Approximate values from a learned model for materials that may not exist (not first-principles results)

At the ML-r²SCAN level, a-In0.45Ge0.32Sn0.13Bi0.1O1.725 (remark: a learned potential made the glass) shows a static dielectric constant of 14.2.
At the ML-r²SCAN level, a neutral Cu monovacancy (V(Cu)) in hexagonal SnAlCu6 in No. 187 (Cu-rich) shows a defect formation energy of 0.44 eV.